These calculated values have been blurred a little, so none is exact.

For the PbS(100) (Fm-3m)/AlP(110) (F-43m) interface, approximate r2SCAN+rVV10 with HSE06 band edges gives the valence band offset E<sub>v</sub>(PbS) − E<sub>v</sub>(AlP) as 0.6 eV.
Density functional theory with approximate r2SCAN+rVV10 with HSE06 band edges puts the valence band offset E<sub>v</sub>(Ba<sub>3</sub>Nb<sub>2</sub>O<sub>8</sub>) − E<sub>v</sub>(GeTe) for R-3m Ba3Nb2O8(0001) on Fm-3m GeTe(100) at -1.87 eV.
This section concerns Pnma ThS2(011) on R-3c Ba3W2O9(01-12), whose valence band offset E<sub>v</sub>(ThS<sub>2</sub>) − E<sub>v</sub>(Ba<sub>3</sub>W<sub>2</sub>O<sub>9</sub>) in approximate r2SCAN+rVV10 with HSE06 band edges is 2.12 eV.
Checked the approximate r2SCAN+rVV10 with HSE06 band edges valence band offset E<sub>v</sub>(HfSe<sub>3</sub>) − E<sub>v</sub>(HfGeTe<sub>4</sub>) for P21/m HfSe3(101) on Cmc21 HfGeTe4(010) and got -0.3 eV.
The entry for the PdS<sub>2</sub>(001) (Pbca)/SiB<sub>3</sub>(110) (Imma) interface records the approximate r2SCAN+rVV10 with HSE06 band edges valence band offset E<sub>v</sub>(PdS<sub>2</sub>) − E<sub>v</sub>(SiB<sub>3</sub>) as 0.80 eV.
The approximate r2SCAN+rVV10 with HSE06 band edges result for the valence band offset E<sub>v</sub>(Ge<sub>4</sub>As<sub>2</sub>Te<sub>7</sub>) − E<sub>v</sub>(MnPS<sub>3</sub>) of the Ge<sub>4</sub>As<sub>2</sub>Te<sub>7</sub>(0001) (R-3m)/MnPS<sub>3</sub>(001) (C2/m) interface is 2.11 eV.
Estimated valence band offset E<sub>v</sub>(InGaP<sub>2</sub>) − E<sub>v</sub>(Ga<sub>7</sub>Te<sub>10</sub>) for the InGaP<sub>2</sub>(112) (P-4m2) [zincblende (110)]/Ga<sub>7</sub>Te<sub>10</sub>(01-12) (R32) interface (approximate r2SCAN+rVV10 with HSE06 band edges): -0.2 eV.
If you need the valence band offset E<sub>v</sub>(GaAs) − E<sub>v</sub>(SnO<sub>2</sub>) for the GaAs(110) (F-43m)/SnO<sub>2</sub>(100) (P4<sub>2</sub>/mnm) interface, approximate r2SCAN+rVV10 with HSE06 band edges gives about 3.13 eV.
Our approximate r2SCAN+rVV10 with HSE06 band edges estimate of the valence band offset E<sub>v</sub>(YAlO<sub>3</sub>) − E<sub>v</sub>(SrSb<sub>2</sub>O<sub>6</sub>) for Pnma YAlO3(001) on P-31m SrSb2O6(10-11) is 0.8 eV.
Modelling the SrO(100) (Fm-3m)/CaSnF<sub>6</sub>(11-20) (R-3) interface with approximate r2SCAN+rVV10 with HSE06 band edges, one finds that the valence band offset E<sub>v</sub>(SrO) − E<sub>v</sub>(CaSnF<sub>6</sub>) is 6.3 eV.
With approximate r2SCAN+rVV10 with HSE06 band edges, the valence band offset E<sub>v</sub>(Y<sub>3</sub>Al<sub>5</sub>O<sub>12</sub>) − E<sub>v</sub>(CdSe) for Ia-3d Y3Al5O12(110) on F-43m CdSe(110) is about -1.5 eV.
Note that the approximate r2SCAN+rVV10 with HSE06 band edges valence band offset E<sub>v</sub>(ZnRh<sub>2</sub>O<sub>4</sub>) − E<sub>v</sub>(Si) for the ZnRh<sub>2</sub>O<sub>4</sub>(100) (Fd-3m)/Si(100) (Fd-3m) interface is -0.82 eV.
The valence band offset E<sub>v</sub>(CuBS<sub>2</sub>) − E<sub>v</sub>(SiO<sub>2</sub>) that approximate r2SCAN+rVV10 with HSE06 band edges assigns to I-42d CuBS2(101) on P3221 SiO2(10-10) is about 3.76 eV.
We report the approximate r2SCAN+rVV10 with HSE06 band edges valence band offset E<sub>v</sub>(MgTe<sub>2</sub>) − E<sub>v</sub>(ZrO<sub>2</sub>) for the MgTe<sub>2</sub>(100) (Pa-3)/ZrO<sub>2</sub>(001) (P4<sub>2</sub>/nmc) interface as about 3.19 eV.
The table lists the approximate r2SCAN+rVV10 with HSE06 band edges valence band offset E<sub>v</sub>(MgF<sub>2</sub>) − E<sub>v</sub>(SiO<sub>2</sub>) for P42/mnm MgF2(100) on P3221 SiO2(01-11) as about -1.6 eV.
For a system consisting of the SiC(110) (F-43m)/PdS(001) (P4<sub>2</sub>/m) interface, the approximate r2SCAN+rVV10 with HSE06 band edges valence band offset E<sub>v</sub>(SiC) − E<sub>v</sub>(PdS) is about -0.77 eV.
